CaGe₃Ni (space group #107) was studied in ML-r2SCAN, where its density equals 5.85 g/cm³.

Within ML-HSE06+SOC, the InAs/Cd₀.₆₈₇₅Hg₀.₃₁₂₅Se interface (substrate: InP(001)) is found to have an estimated second layer's gap of 0.76 eV.

As₂O₁₀Sn₂U (space group #2) was studied in ML-r2SCAN, where its mean phonon frequency equals 356 cm-1.

YTiGe3 (space group P63/mmc) was studied in ML-r2SCAN, where its states at the Fermi level equals 0.249 per eV per atom.

Within ML-r2SCAN, Rb3SO3F3 (space group R3) is found to have an estimated least direct gap with spin-orbit coupling of 4.94 eV.

Interstitial H in ScVO4 (space group C2/m) was studied in ML-HSE06 (remark: further charges may be stable), where its transition level below conduction band (+1/0) equals 1.43 eV.

Within ML-r2SCAN+rVV10, La3Sc4GaGe6 (space group Pmn21) is found to have a states at Fermi level of 0.469 per eV per atom.

Within ML-r2SCAN, BaGd₄O₇ (space group #12) is found to have a distance to the next conduction band of its spin of 0.34 eV.

Within ML-r2SCAN+rVV10, C11H18O3 (space group P21) is found to have an estimated least direct gap with spin-orbit coupling of 4.77 eV.

Within ML-r2SCAN+U, AuNi₂O₆Te (space group #1) is found to have a magnetisation of 0.016 T.

Within ML-r2SCAN, Zn3Pd2Pt3O13 (space group C2) is found to have a net moment of 0.000 μB/atom.

ordered KYTe₁.₅S₀.₅ (space group #156) was studied in ML-r2SCAN+rVV10, where its electron density of states mass equals 1.28 m_e.

Within ML-r2SCAN+SOC, CsLiSe₂Zn (space group #119) is found to have a valence spin splitting of 0.05 meV.

Within ML-r2SCAN, Ag₃Ga₂Sc₂ (space group #65) is found to have a colour CIELAB (L*) of 78.5.

Within ML-r2SCAN, Ga₅Mg₃ (space group #63) is found to have a reflectance (650 nm) of 65.5 %.

Within ML-r2SCAN, Ca₂Ga₂Ir (space group #12) is found to have an interband ε2 (3 eV) of 9.2.